{"formula": "SrIn₂GaGe", "sg": "No. 107", "xc": "ML-DFT (r2SCAN)", "speed of longitudinal sound waves [km/s]": 3.5}
{"formula": "Zr₆Sn₂Ru₇W", "sg": "No. 107", "xc": "ML-DFT (r2SCAN)", "speed of longitudinal sound waves [km/s]": 5.6}
{"formula": "CoP₂As₇", "sg": "No. 5", "xc": "ML-r2SCAN+rVV10", "speed of longitudinal sound waves [km/s]": 4.8}
{"formula": "PrOs2In2", "sg": "I4/mmm", "xc": "ML-DFT (r2SCAN)", "speed of longitudinal sound waves [km/s]": 3.8}